| formula | theory | interfacial energy γ [J/m2] |
|---|---|---|
| Be4B contact to Si(100) | ML-DFT (r2SCAN) | 1.49 |
| Sc3CoC4 contact to SiGe(110) | ML-DFT (r2SCAN) | 0.28 |
| Ga on BAs(110) | ML-DFT (r2SCAN) | 0.90 |
| YRh5 contact to c-BN(110) | ML-DFT (r2SCAN) | 2.94 |
| Sc3FeC4 on c-BN(110) | ML-DFT (r2SCAN) | 2.56 |
| V3Ir contact to β-Ga2O3(100) | ML-DFT (r2SCAN) | 0.27 |
| Ni2Si contact to O-terminated diamond(100) | ML-DFT (r2SCAN) | -1.20 |
| ScAg contact to Ge(111) | ML-DFT (r2SCAN) | -0.83 |
| Pd2Ge contact to BeTe(001) | ML-DFT (r2SCAN) | 1.04 |
| Pt5Ga3 contact to InGaAs2(001) | ML-DFT (r2SCAN) | 0.64 |
| WB2 contact to β-Ga2O3(100) | ML-DFT (r2SCAN) | 1.88 |
| NiSb2 contact to Si(100), with W segregation | ML-DFT (r2SCAN) | 0.95 |
| Lu contact to InGaAs2(001) | ML-DFT (r2SCAN) | -3.22 |
| Ca5Sb3 contact to SiGe(100) | ML-DFT (r2SCAN) | 0.26 |
| Au2Ga contact to Si(111) | ML-DFT (r2SCAN) | 0.34 |
| Ni2Ge contact to 6H-SiC(0001) | ML-DFT (r2SCAN) | 1.45 |